Estimated by a model fitted to DFT

## film of fcc Co (111) on cubic Na2S (110)
estimated r2SCAN+rVV10 results
remark: this method failed a lab check: work of separation
interface separation energy: 1.11 J m-2

## film of cubic CdTe (110) on double perovskite Ca3WO6 (010)
estimated r2SCAN+rVV10 results
interface separation energy: 0.5 J m-2

## I4/mmm Cs2HgO2(001) on F-43m BeS(110)
estimated r2SCAN+rVV10 results
interface separation energy: 0.28 J m-2

## film of orthorhombic La2TiO5 (001) on cubic AlAs (110)
estimated r2SCAN+rVV10 results
interface separation energy: 1.85 J m-2

## AgMg (110) on top of cubic perovskite-type SrVO3 (110)
estimated r2SCAN+rVV10 results
remark: this method has passed no lab check, and failed one on pairs that react
work of interfacial separation per unit area: 1.23 J m-2

## film of tetragonal MoO2 (001) on orthorhombic Cs2P3 (001)
estimated r2SCAN+rVV10 results
remark: this method failed a lab check: work of separation
interface separation energy: 0.36 J m-2

## film of cubic ZrRu (110) on tetragonal Pd4Se (100)
estimated r2SCAN+rVV10 results
interface separation energy: 4.25 J m-2

## film of trigonal Zr5Te6 (10-10) on rhombohedral CrGeTe3 (0001)
estimated r2SCAN+rVV10 results
remark: this method failed a lab check: work of separation
interface separation energy: 0.31 J m-2

## film of tetragonal Ta2Ni (101) on β-Ba2TiO4 (001)
estimated r2SCAN+rVV10 results
remark: this method failed a lab check: work of separation
interface separation energy: 1.78 J m-2

## film of hexagonal Ta2GaC (0001) on orthorhombic SrCaSn (100)
estimated r2SCAN+rVV10 results
remark: this method failed a lab check: work of separation
interface separation energy: 1.71 J m-2

## film of cubic Pd3Sn (110) on tetragonal GeO2 (110)
estimated r2SCAN+rVV10 results
remark: this method failed a lab check: work of separation
interface separation energy: 1.26 J m-2

## film of layered antiperovskite Na4OI2 (001) on chalcopyrite AgAlTe2 (101)
estimated r2SCAN+rVV10 results
interface separation energy: 0.21 J m-2

## film of monoclinic TaTe2 (20-1) on monoclinic Pd7Se2 (100)
estimated r2SCAN+rVV10 results
interface separation energy: 1.2 J m-2

## film of B2 TiRe (100) on orthorhombic SrNbO3 (010)
estimated r2SCAN+rVV10 results
interface separation energy: 3.11 J m-2

## Fd-3m LaNi2(110) on P63/mmc V2AlC(0001)
estimated r2SCAN+rVV10 results
interface separation energy: 3.82 J m-2

## I41md TaP(001) on Pca21 ZrO2(100)
estimated r2SCAN+rVV10 results
remark: this method failed a lab check: work of separation
interface separation energy: 2.94 J m-2

## film of orthorhombic Nb3B4 (001) on bcc Mo (111)
estimated r2SCAN+rVV10 results
interface separation energy: 4.59 J m-2

## film of hexagonal Ta2AlC (0001) on tetragonal Ti2N (110)
estimated r2SCAN+rVV10 results
interface separation energy: 4.25 J m-2

## film of tetragonal TiAl3 (001) on bcc Na (100)
estimated r2SCAN+rVV10 results
interface separation energy: 1 J m-2

## film of hexagonal Co (10-11) on cubic InSb (110)
estimated r2SCAN+rVV10 results
remark: this method failed a lab check: work of separation
interface separation energy: 1.96 J m-2

## Fm-3m RbH(100) on I-42m Cu2CdGeTe4(001)
estimated r2SCAN+rVV10 results
interface separation energy: 0.73 J m-2

## film of L21 Co2MnAl (100) on rock-salt ErAs (100)
estimated r2SCAN+rVV10 results
interface separation energy: 2.88 J m-2

## film of cubic AgBr (100) on c-BN (100)
estimated r2SCAN+rVV10 results
interface separation energy: 0.65 J m-2

## film of cubic Ge (111) on antifluorite Na2O (110)
estimated r2SCAN+rVV10 results
interface separation energy: 1.17 J m-2